Surrogate-model predictions for possibly hypothetical materials (not first-principles results):

Sr₃La₃Ge₂SbO₁₄ (101̄0) surface (space group No. 150), from the bulk band edges
functional: ML-hybrid DFT (HSE06)
ionization energy: 6.8 eV

BeAu deposited on Si(110)
functional: ML-r²SCAN with HSE06 band edges
remark: this method failed a lab check
electron barrier: 0.7 eV

MgTm2S4 (space group Pnma), (103) surface
functional: ML-DFT (r2SCAN)
surface energy: 0.8 J/m²

BeZnTeSe (space group No. 160)
functional: ML-hybrid DFT (HSE06)
estimated band gap: 2.7 eV